Output of a DFT surrogate for real and hypothetical materials (not first-principles results).

an ML model of a dielectric-dependent hybrid + SOC run on junction between LaxY1−xGaO3 (x = 0.5) and potassium tantalate on a (001) SrTiO3 substrate (remark: this method failed a lab check) finished: conduction-band edge of KTaO3 above that of La0.5Y0.5GaO3 = -2.15 eV
ML-r2SCAN+rVV10 run on Na2HfI6 (R-3) finished: shear modulus = 7.4 GPa
ML-r2SCAN with HSE06 band edges run on ZnSb2Se4 (P42/mbc), H in an interstitial position (H_i), in the growth that favours it most (remark: further charges may be stable) finished: formation energy with the Fermi level at midgap = 1.26 eV
ML-r2SCAN+rVV10 with HSE06 band edges run on hexagonal dihafnium sulfide (10-10) on rhombohedral boron (01-12), lattice match 4 (remark: this method failed a lab check) finished: electron injection barrier = 1.21 eV
ML-r2SCAN+rVV10 with HSE06 band edges run on gold (111)/B-type pentoxide-structured tantalum pentoxide (110) interface finished: electron injection barrier = 2.71 eV
ML-r2SCAN on a learned potential's paths run on GaLaGe (P63/mmc), La diffusing interstitially, path: the easiest finished: migration energy barrier = 1.04 eV
ML-r2SCAN+rVV10 run on TlBe3Y3Cs2Cl18 (P3) finished: valence-band hole effective mass = 12.8 m_e
ML-r2SCAN run on Mo6Nb (R-3m), (10-10) surface plane finished: surface energy per unit area = 3.22 J/m2